Neural-network predictions for real and hypothetical materials (not first-principles results)

Within ML-r2SCAN meta-GGA, an amorphous SiO2/HfO2 stack with an oxide layer whose cations are 75% vanadium and 25% europium (remark: a learned potential made the glass; this method failed a lab check; the HfO2 is largely crystalline) is found to have a threshold-voltage change (ΔVTH) of -0.255 V.

Within ML-r2SCAN meta-GGA, amorphous SiO2/HfO2 with an oxide layer of Mo, at 10.9×10¹⁴ cations/cm² (remark: a learned potential made the glass; this method failed a lab check; the HfO2 is largely crystalline) is found to have a threshold-voltage change (ΔVTH) of -0.245 V.

an amorphous SiO2/HfO2 stack with an oxide layer whose cations are 75% tantalum and 25% phosphorus was studied in ML-r2SCAN meta-GGA (remark: a learned potential made the glass; this method failed a lab check; the HfO2 is largely crystalline), where its threshold-voltage change (ΔVTH) equals -0.307 V.

Within ML-r2SCAN meta-GGA, amorphous SiO2/HfO2 with an oxide layer of 75% Ti and 25% P (remark: a learned potential made the glass; this method failed a lab check; the HfO2 is largely crystalline) is found to have a threshold-voltage change (ΔVTH) of -0.207 V.

Within ML-r2SCAN meta-GGA, an amorphous SiO2–HfO2 dielectric stack whose Ag–Mg–O interlayer contains 10.9×10¹⁴ cations per square centimetre (50% Ag and 50% Mg) (remark: a learned potential made the glass; this method failed a lab check; the HfO2 is largely crystalline) is found to have a threshold-voltage change (ΔVTH) of -0.789 V.

Within ML-r2SCAN meta-GGA, the a-SiO2/a-HfO2 interface with PO_x interlayer (remark: a learned potential made the glass; this method failed a lab check; the HfO2 is largely crystalline) is found to have a threshold-voltage change (ΔVTH) of -0.478 V.

an amorphous SiO2/HfO2 stack with an oxide layer whose cations are 75% yttrium and 25% sodium was studied in ML-r2SCAN meta-GGA (remark: a learned potential made the glass; this method failed a lab check; the HfO2 is largely crystalline), where its threshold-voltage change (ΔVTH) equals -0.820 V.

an amorphous SiO2/HfO2 stack with an oxide layer whose cations are 75% tantalum and 25% terbium was studied in ML-r2SCAN meta-GGA (remark: a learned potential made the glass; this method failed a lab check; the HfO2 is largely crystalline), where its threshold-voltage change (ΔVTH) equals -0.156 V.

amorphous SiO2/HfO2 with an oxide layer of Rb was studied in ML-r2SCAN meta-GGA (remark: a learned potential made the glass; this method failed a lab check; the HfO2 is largely crystalline), where its threshold-voltage change (ΔVTH) equals -2.192 V.

Within ML-r2SCAN meta-GGA, an amorphous SiO2/HfO2 stack with an oxide layer whose cations are 75% barium and 25% sodium (remark: a learned potential made the glass; this method failed a lab check; the HfO2 is largely crystalline) is found to have a threshold-voltage change (ΔVTH) of -1.452 V.

Within ML-r2SCAN meta-GGA, an amorphous SiO2/HfO2 stack with an oxide layer whose cations are 75% scandium and 25% sodium (remark: a learned potential made the glass; this method failed a lab check; the HfO2 is largely crystalline) is found to have a threshold-voltage change (ΔVTH) of -0.622 V.

Within ML-r2SCAN meta-GGA, an amorphous SiO2/HfO2 stack with an oxide layer whose cations are 75% molybdenum and 25% technetium (remark: a learned potential made the glass; this method failed a lab check; the HfO2 is largely crystalline) is found to have a threshold-voltage change (ΔVTH) of -0.226 V.